Calculated results with some random noise added

Q: What does approximate HSE06 give for the beryllium interstitial next to an iron atom occupying a gallium lattice site (Be_i–Fe_Ga) in hexagonal GaN?
A: The binding energy (positive if they attract) (between neutral defects) is 2.28 eV.

Task: estimate the approximate HSE06 result for Ge on In's site next to N on O's site in bixbyite In2O3 [Ia-3] (remark: the host may rearrange around Ge_In–N_O(+5); Ge_In–N_O(+5) may not be converged; N_O(+5) may not be converged).
Answer: binding energy (positive if they attract) (Fermi level at the host's own trapped hole's level) -0.79 eV

Task: estimate the approximate HSE06 result for Al on Hf's site next to Ta on Hf's site in HfO2 [Pca21].
Answer: binding energy (positive if they attract) (Al_Hf(-1) + Ta_Hf(-1) → Al_Hf–Ta_Hf(-2)) -0.24 eV